Estimates for ideal, clean interfaces

Q: What does estimated r2SCAN+rVV10 give for fcc Au(111) deposited on cubic CuBr(111)A (remark: this method failed a lab check: work of separation)?
A: The work of separation is 1.13 J/m².

Task: estimate the estimated r2SCAN+rVV10 result for PbFCl-type BaHBr(001) deposited on trirutile MgSb2O6(001).
Answer: work of separation 0.76 J/m²

Task: estimate the estimated r2SCAN+rVV10 result for rhombohedral Sr2NI(0001) deposited on orthorhombic OsP2(010).
Answer: work of separation 0.42 J/m²

Task: estimate the estimated r2SCAN+rVV10 result for Sn(100) on TiAl-ended Ti3AlN(001) (remark: this method has passed no lab check, and failed one on pairs that react).
Answer: work of separation 2.18 J/m²

Task: estimate the estimated r2SCAN+rVV10 result for L12 ThRh3(111) deposited on orthorhombic YSi(010).
Answer: work of separation 2.82 J/m²

Q: What does estimated r2SCAN+rVV10 give for hexagonal Hf2S(0001) deposited on tetragonal WSi2(110)?
A: The work of separation is 4.38 J/m².

Q: What does estimated r2SCAN+rVV10 give for P63/mmc NiSb(10-10) on Pm-3m ZrRu(110)?
A: The work of separation is 2.68 J/m².

Task: estimate the estimated r2SCAN+rVV10 result for Cmcm ZrGe2(010) on R3c BiFeO3(11-20) (remark: this method failed a lab check: work of separation).
Answer: work of separation 2.75 J/m²

Q: What does estimated r2SCAN+rVV10 give for tetragonal ZrAl3(001) deposited on cubic CoGa(110)?
A: The work of separation is 3.21 J/m².

Q: What does estimated r2SCAN+rVV10 give for orthorhombic Zr2Se(110) deposited on hexagonal Ti3Se4(10-10)?
A: The work of separation is 2.16 J/m².

Task: estimate the estimated r2SCAN+rVV10 result for Fm-3m ThN(110) on I-43d Bi4Ge3O12(110) (remark: this method failed a lab check: work of separation).
Answer: work of separation 3.28 J/m²

Q: What does estimated r2SCAN+rVV10 give for hexagonal Ti5Si3(10-10) deposited on cubic KCl(110) (remark: this method failed a lab check: work of separation)?
A: The work of separation is 0.69 J/m².

Task: estimate the estimated r2SCAN+rVV10 result for hexagonal Be(0001) deposited on marcasite-type CuSe2(101).
Answer: work of separation 1.27 J/m²

Q: What does estimated r2SCAN+rVV10 give for antiperovskite Sr3BiN(100) deposited on cubic PrN(100)?
A: The work of separation is 0.92 J/m².

Task: estimate the estimated r2SCAN+rVV10 result for Im-3m W(110) on Pnma NdScO3(100) (remark: this method failed a lab check: work of separation).
Answer: work of separation 2.28 J/m²

Q: What does estimated r2SCAN+rVV10 give for tetragonal Zr5Te4(110) deposited on monoclinic ZrO2(110) (remark: this method failed a lab check: work of separation)?
A: The work of separation is 1.18 J/m².

Task: estimate the estimated r2SCAN+rVV10 result for Fm-3m Na2Se(110) on F-43m InP(110).
Answer: work of separation 0.52 J/m²

Q: What does estimated r2SCAN+rVV10 give for I4/mmm Ca4P2O(001) on Fd-3m Y2Ti2O7(100)?
A: The work of separation is 1.02 J/m².

Task: estimate the estimated r2SCAN+rVV10 result for fcc Ag(100) deposited on tetragonal LaCuOS(001) (remark: this method failed a lab check: work of separation).
Answer: work of separation 1.69 J/m²

Q: What does estimated r2SCAN+rVV10 give for trigonal Ta2C(10-10) deposited on MAX-phase V2GaC(0001)?
A: The work of separation is 6.13 J/m².

Task: estimate the estimated r2SCAN+rVV10 result for orthorhombic Fe3Al2Si4(021) deposited on cubic LuMg(100).
Answer: work of separation 3.48 J/m²

Q: What does estimated r2SCAN+rVV10 give for trigonal PtSe2(0001) deposited on cubic ZrIr3(111)?
A: The work of separation is 2.04 J/m².

Task: estimate the estimated r2SCAN+rVV10 result for CsCl-type NdCd(111) deposited on orthorhombic YFeO3(110) (remark: this method failed a lab check: work of separation).
Answer: work of separation 2.6 J/m²

Task: estimate the estimated r2SCAN+rVV10 result for L12 HfIr3(111) deposited on orthorhombic LaRh(010).
Answer: work of separation 3 J/m²

Task: estimate the estimated r2SCAN+rVV10 result for bcc W(110) deposited on trigonal MgAl2C2(0001) (remark: this method failed a lab check: work of separation).
Answer: work of separation 2.52 J/m²

Q: What does estimated r2SCAN+rVV10 give for P63/mmc MoS2(0001) on Cmc21 Bi2GeO5(110)?
A: The work of separation is 0.25 J/m².

Q: What does estimated r2SCAN+rVV10 give for orthorhombic Pd7Se4(110) deposited on hexagonal TaB2(0001)?
A: The work of separation is 3.88 J/m².

Q: What does estimated r2SCAN+rVV10 give for tetragonal Hf3Si2(100) deposited on orthorhombic NiSi(001)?
A: The work of separation is 3.71 J/m².

Q: What does estimated r2SCAN+rVV10 give for tetragonal Ti5Se4(100) deposited on cubic ZnSe(110) (remark: this method failed a lab check: work of separation)?
A: The work of separation is 0.3 J/m².

Task: estimate the estimated r2SCAN+rVV10 result for I4/mmm Mn2Au(001) on R-3 TiNb3O6(10-11) (remark: this method failed a lab check: work of separation).
Answer: work of separation 1.68 J/m²

Q: What does estimated r2SCAN+rVV10 give for TiAl(101) on TiSi-ended Ti5Si3(10−11) (remark: this method has passed no lab check, and failed one on pairs that react)?
A: The work of separation is 3.19 J/m².

Task: estimate the estimated r2SCAN+rVV10 result for hexagonal MgB2(10-10) deposited on rhombohedral SrNiF6(11-20) (remark: this method failed a lab check: work of separation).
Answer: work of separation 4.14 J/m²